Surrogate-model predictions for materials that may not exist.

We ran ML-r²SCAN+rVV10 with HSE06 band edges on Pm-3m ScAl3(110) on P42/mnm ZnF2(110) (remark: this method failed a lab check) and found that its E$_c$ − E$_F$ at the interface is 0.9 eV.
We ran ML-r²SCAN+rVV10 with HSE06 band edges on Fd-3m PrPt2(111) on I-42d MgGeP2(001), fit 3 (remark: this method failed a lab check; 4f levels left out) and found that its E$_c$ − E$_F$ at the interface is 0.9 eV.
We ran ML-r²SCAN+rVV10 with HSE06 band edges on Pnma Co$_2$Si (001) deposited on Fm$\bar{3}$m CaF$_2$ (111) (remark: this method failed a lab check) and found that its E$_c$ − E$_F$ at the interface is 3.6 eV.
When I4/mmm Gd$_2$BiO$_2$ (001) deposited on P4/nmm BaHBr (001) is calculated with ML-r²SCAN+rVV10 with HSE06 band edges (remark: this method failed a lab check; 4f levels left out), the E$_c$ − E$_F$ at the interface is 0.9 eV.